# Properties predicted by machine learning for real and hypothetical materials

Compound & Symmetry & Case & Functional & Remark & Result \\
\hline
ScGa2 on GaAs(001) & - & - & ML-r2SCAN & - & interface energy 0.37 J m-2 \\
C17H13NO4 & P21 & (11-1) surface & ML-r2SCAN & - & valence band maximum below the vacuum level 5.57 eV \\
a-Te$_{0.5}$Se$_{0.27}$Ge$_{0.12}$Ga$_{0.11}$ & - & - & ML-r2SCAN+rVV10 & a learned potential made the glass & E 20.6 GPa \\
FrYbS$_{2}$(0001) & R$\bar{3}$m, #166 & - & ML-PBEsol & - & surface energy γ 0.39 J m-2 \\